Learned estimates of DFT results for materials that may not exist (not simulated directly):

When B₂₃Co₇₂Sc₅ glass is calculated with ML-r²SCAN (remark: a learned potential made the glass), the density is 7.79 g/cm³.
When Ge₃Se₃₄Si₁₇Te₄₆ glass is calculated with ML-HSE06 (remark: a learned potential made the glass), the predicted gap without tail states is 1.76 eV.
When SnO(001) on rhombohedral InSe(0001) is calculated with ML-r²SCAN+rVV10 with HSE06 band edges, the valence offset (film less substrate) is 1.17 eV.
We ran ML-r²SCAN+rVV10 on In₁₃Sb₁₁Se₃₁Te₄₅ glass (remark: a learned potential made the glass) and found that its density is 5.59 g/cm³.
We ran ML-r²SCAN+rVV10 on Cu₂ZnGeTe₄(001) deposited on CuInSe₂(101), lattice match 2 (remark: this method failed a lab check) and found that its work of separation is 0.67 J/m².
We ran ML-HSE06, on the structure from r²SCAN+U on CrFrK₂O₄ [I-42m] and found that its electronic permittivity is 2.81.
When SrSb₂O₆(10-11) on Zr₂N₂S(0001) is calculated with ML-r²SCAN+rVV10 with HSE06 band edges, the valence offset (film less substrate) is -2.97 eV.
When N12H16Br2 [P21/c] is calculated with ML-r²SCAN+rVV10, the hole mass is 8.1 m_e.
When AlGaN₂(100) [wurtzite (11-20)] deposited on BaCu₂O₂(100) is calculated with ML-r²SCAN+rVV10 (remark: this method failed a lab check), the work of separation is 2.09 J/m².
When a silicon vacancy in Ag₂S₄SiSn [Pmn2₁] (Δμ at the growth limit of lowest defect ΔHf) is calculated with ML-r²SCAN with HSE06 band edges (remark: further charges may be stable), the formation energy with Fermi level in mid gap is 1.94 eV.
We ran an ML model of the study of adsorption in HSE06 (starting from r²SCAN's structures) on the (102) surface of MoAl [P4/nmm] and found that its adsorption energy of O by HSE06 is -1.63 eV.
When Fm-3m Ar(111) on P63/mmc MoS2(0001) is calculated with ML-r²SCAN+rVV10 with HSE06 band edges, the valence offset (film less substrate) is -5.36 eV.